Compound  Space group  Theory  Largest longitudinal piezoelectric stress constant [C m⁻²]
Cs2Sr2TeSeF2  P4mm, tetragonal  ML-r²SCAN  0.08
HfPtO4  I4_1md, tetragonal  ML-r²SCAN  0.22